Machine-learning estimates, not calculations

P63/mmc Tb(10-10) on Fm-3m BaS(100); surrogate r2SCAN+rVV10 (remark: this method failed a lab check: work of separation); work of separation per unit area 0.73 J m⁻²
cubic niobium-tin (110)/orthorhombic MgTe$_2$O$_5$ (001) stack; surrogate r2SCAN+rVV10 (remark: this method failed a lab check: work of separation); work of separation per unit area 4.78 J m⁻²